Surrogate-model predictions

We ran ML-DFT-HSE06 on a C-on-N substitution next to interstitial vanadium in hexagonal BN and found that its binding energy (positive if they attract) (C_N(0) + vanadium_i(+2) → C_N–vanadium_i(+2)) is 1.46 eV.
We ran ML-estimated DFT-HSE06 on C on Zr's site next to Sc on Zr's site in ZrSiO4 (I41/amd) and found that its binding energy (positive if they attract) (Fermi level at mid-gap) is 0.18 eV.
We ran surrogate DFT-HSE06 on the (Ag_In–Zn_In) defect complex in c-In2O3 and found that its binding energy (positive if they attract) (Fermi level at the conduction band's bottom) is -0.67 eV.
When the (Be_La–V_Al) defect complex in rhombohedral LaAlO3 (R-3c) is calculated with estimated DFT-HSE06, the binding energy (positive if they attract) (between neutral defects) is 1.19 eV.
When Sc on Al's site next to interstitial Na in wurtzite AlN (P63mc) is calculated with ML-estimated DFT-HSE06, the binding energy (positive if they attract) (Sc_Al(0) + Na_i(+1) → Sc_Al–Na_i(+1)) is 0.17 eV.
We ran surrogate DFT-HSE06 on Sc on W's site next to Si on W's site in 2H-WSe2 (P63/mmc) and found that its binding energy (positive if they attract) (Sc_W(-1) + Si_W(0) → Sc_W–Si_W(-1)) is 0.43 eV.
When the (Sb_C–C_i) defect complex in C (Fd-3m) is calculated with estimated DFT-HSE06, the binding energy (positive if they attract) (Fermi level at the conduction band's bottom) is 5.02 eV.
We ran ML-predicted DFT-HSE06 on the (C_O–Zr_Be) defect complex in wurtzite BeO and found that its binding energy (positive if they attract) (C_O(+4) + Zr_Be(+2) → C_O–Zr_Be(+6)) is -2.98 eV.
When the (S_O–F_i) defect complex in C-type Sc2O3 is calculated with ML-DFT-HSE06, the binding energy (positive if they attract) (Fermi level at the conduction band's bottom) is 0.41 eV.
We ran ML-DFT-HSE06 on the (Ba_Zn–Na_Zn) defect complex in zincite (ZnO) and found that its binding energy (positive if they attract) (Fermi level at mid-gap) is 0.08 eV.
We ran estimated DFT-HSE06 on the (Fe_Al–V_Al) defect complex in α-Al2O3 (R-3c) and found that its binding energy (positive if they attract) (Fe_Al(0) + v_Al(-2) → Fe_Al–v_Al(-2)) is 1.01 eV.
When the (Sr_Ga–V_Ga) defect complex in wurtzite GaN is calculated with ML-predicted DFT-HSE06, the binding energy (positive if they attract) (Sr_Ga(0) + v_Ga(+1) → Sr_Ga–v_Ga(+1)) is 2.58 eV.